A machine-learned model estimated all of the following values to approximate the stated functional; they are not calculations or measurements. Some random noise has been added.

Surrogate DFT-r2SCAN relaxed work of separation (impurity left on the energetically preferred surface) for the Rh(111)/TiO2(110) (rutile type) interface with chlorine at a dose of 1.0e15 cm^-2 (remark: not checked against measurements): 0.22 J m⁻².
Q: What is the surrogate DFT-HSE06 binding energy (cost of moving the two defects far apart, all species neutral) for arsenic on the Se sublattice and one arsenic atom in place of a host W atom side by side in single-layer WSe2? A: 0.70 eV.
Surrogate DFT-r2SCAN | the Ni(111)-on-Si3N4(0001) (α-silicon nitride type) interface carrying hydrogen at 7.7 atoms per nm² (remark: not checked against measurements) | interfacial work of separation | 1.36 J m⁻²
Our surrogate DFT-HSE06 estimate of the pairing energy (positive if bound) for neutral pair from neutral constituents for the Mn–Mg complex (Mn_Al–Mg_La) in rhombohedral AlLaO3 (R-3c, no. 167) is 0.9 eV.
With surrogate r2SCAN+rVV10, the work of separation (relaxed separated slabs minus the joined interface, per unit area, with the impurity on its preferred side) for aluminium diboride-type YB2(10-11) coated with RuAl(110), with 6.3 atoms/nm² of fluorine at the boundary (remark: this method has passed no lab check, and failed one on pairs that react) is 1.3 J m⁻².
Surrogate DFT-HSE06 | a vacancy decorated with one Zn and one C on adjacent substitutional sites in germanium (Ge) | total neutral-cluster binding energy | 1.0 eV
Here the binding energy (positive if bound) for neutral defects for a pair made of indium-site sodium and a manganese interstitial (Na_In–Mn_i) in cubic In2O3 is given by surrogate DFT-HSE06 as about 4.7 eV.
Method: surrogate DFT-HSE06; property: binding energy (positive if they attract) (between neutral defects); structure: a vacancy–selenium defect pair (VIn–SeP) in InP; value: 2.6 eV.
Note on Sn(100) on Hf-terminated aluminium diboride-type HfB2(0001) with nitrogen at an areal density of 4.9 nm^-2 trapped beneath the film (remark: this method has passed no lab check, and failed one on pairs that react): impurity-modified work of separation with surrogate r2SCAN+rVV10 is 1.8 J m⁻².
